{"formula": "Sr2CoO2Br2 (2L)", "xc": "ML-r²SCAN+rVV10", "remark": "this method failed a lab check", "work of separation [J/m^2]": 0.334}
{"formula": "PdS2 (2L)", "xc": "ML-r²SCAN+rVV10", "remark": "this method failed a lab check", "work of separation [J/m^2]": 0.400}
{"formula": "RhGeTe3 (2L)", "xc": "ML-r²SCAN+rVV10", "remark": "this method failed a lab check", "work of separation [J/m^2]": 0.373}
{"formula": "CaCl2O4 (2L)", "xc": "ML-r²SCAN+rVV10", "remark": "this method failed a lab check", "work of separation [J/m^2]": 0.309}
{"formula": "Pu2Br5 (2L)", "xc": "ML-r²SCAN+rVV10", "remark": "this method failed a lab check", "work of separation [J/m^2]": 0.247}
{"formula": "bilayer AgI", "xc": "ML-r²SCAN+rVV10", "remark": "this method failed a lab check", "work of separation [J/m^2]": 0.240}
{"formula": "In2Se5 (2L)", "xc": "ML-r²SCAN+rVV10", "remark": "this method failed a lab check", "work of separation [J/m^2]": 0.317}
{"formula": "MnCPH3O3 (2L)", "xc": "ML-r²SCAN+rVV10", "remark": "this method failed a lab check", "work of separation [J/m^2]": 0.256}
{"formula": "Ta2CuCl4 (2L)", "xc": "ML-r²SCAN+rVV10", "remark": "this method failed a lab check", "work of separation [J/m^2]": 0.261}
{"formula": "bilayer SrI2", "xc": "ML-r²SCAN+rVV10", "remark": "this method failed a lab check", "work of separation [J/m^2]": 0.180}
{"formula": "CuCl2 (2L)", "xc": "ML-r²SCAN+rVV10", "remark": "this method failed a lab check", "work of separation [J/m^2]": 0.211}
{"formula": "TaSn2Te3 (2L)", "xc": "ML-r²SCAN+rVV10", "remark": "this method failed a lab check", "work of separation [J/m^2]": 0.380}
{"formula": "NbNi2Se3 (2L)", "xc": "ML-r²SCAN+rVV10", "remark": "this method failed a lab check", "work of separation [J/m^2]": 0.350}
{"formula": "bilayer LuCl3", "xc": "ML-r²SCAN+rVV10", "remark": "this method failed a lab check", "work of separation [J/m^2]": 0.169}
{"formula": "MnTe3 (2L)", "xc": "ML-r²SCAN+rVV10", "remark": "this method failed a lab check", "work of separation [J/m^2]": 0.439}
{"formula": "InOBr (2L)", "xc": "ML-r²SCAN+rVV10", "remark": "this method failed a lab check", "work of separation [J/m^2]": 0.214}
{"formula": "bilayer PbSe2", "xc": "ML-r²SCAN+rVV10", "remark": "this method failed a lab check", "work of separation [J/m^2]": 0.336}
{"formula": "bilayer PtI2", "xc": "ML-r²SCAN+rVV10", "remark": "this method failed a lab check", "work of separation [J/m^2]": 0.313}
{"formula": "Au2PdTe6 (2L)", "xc": "ML-r²SCAN+rVV10", "remark": "this method failed a lab check", "work of separation [J/m^2]": 0.536}
{"formula": "VIrTe4 (2L)", "xc": "ML-r²SCAN+rVV10", "remark": "this method failed a lab check", "work of separation [J/m^2]": 0.413}
{"formula": "Hf5P2Te4 (2L)", "xc": "ML-r²SCAN+rVV10", "remark": "this method failed a lab check", "work of separation [J/m^2]": 0.379}
{"formula": "Li3TeO3(OH) (2L)", "xc": "ML-r²SCAN+rVV10", "remark": "this method failed a lab check", "work of separation [J/m^2]": 0.290}
{"formula": "bilayer OsOI2", "xc": "ML-r²SCAN+rVV10", "remark": "this method failed a lab check", "work of separation [J/m^2]": 0.296}
{"formula": "TaMn2Te3 (2L)", "xc": "ML-r²SCAN+rVV10", "remark": "this method failed a lab check", "work of separation [J/m^2]": 0.333}
{"formula": "CrAgP2Se6 (2L)", "xc": "ML-r²SCAN+rVV10", "remark": "this method failed a lab check", "work of separation [J/m^2]": 0.262}
{"formula": "NbOBr2 (2L)", "xc": "ML-r²SCAN+rVV10", "remark": "this method failed a lab check", "work of separation [J/m^2]": 0.226}
{"formula": "AcTe2Se (2L)", "xc": "ML-r²SCAN+rVV10", "remark": "this method failed a lab check", "work of separation [J/m^2]": 0.361}
{"formula": "bilayer TeI2", "xc": "ML-r²SCAN+rVV10", "remark": "this method failed a lab check", "work of separation [J/m^2]": 0.220}
{"formula": "GeS (2L)", "xc": "ML-r²SCAN+rVV10", "remark": "this method failed a lab check", "work of separation [J/m^2]": 0.461}
{"formula": "NaPH2O2 (2L)", "xc": "ML-r²SCAN+rVV10", "remark": "this method failed a lab check", "work of separation [J/m^2]": 0.175}
{"formula": "CdI2O6 (2L)", "xc": "ML-r²SCAN+rVV10", "remark": "this method failed a lab check", "work of separation [J/m^2]": 0.789}
{"formula": "Zn2Ga2Se5 (2L)", "xc": "ML-r²SCAN+rVV10", "remark": "this method failed a lab check", "work of separation [J/m^2]": 0.307}